compound; space group; theory; result
Ni3Hg5TeRh3Se12; R3m; ML-r²SCAN; spin polarization of the current 35 %
intermetallic Zr2IrZn; #63; ML-r²SCAN; electrical resistivity times electron mean free path (ρ·λ) for transport along the best axis 14.4 ×10⁻¹⁶ Ω m²
TlNiP3O9; #146; ML-r²SCAN+U+rVV10; density 4.31 g/cm3
Sc4V4B3Pt; #123; ML-r²SCAN; ε″ (interband, 0.75 eV) 39.8
K6U2Mo4O21 (potassium uranium molybdenum oxide); #2; ML-r²SCAN shifted to the HSE06 gap + spin-orbit coupling; Vd 29.4
As4PdSe2O6; #15; ML-r²SCAN+rVV10; bandgap pressure coefficient αP -94 meV/GPa
MgZnPdO4 (magnesium zinc palladium oxide); #74; ML-r²SCAN+U; effective electron mass in the c direction 0.64 m_0
LaRhPtSb2; P4/nmm; ML-r²SCAN; density of states at the Fermi level 0.369 per eV per atom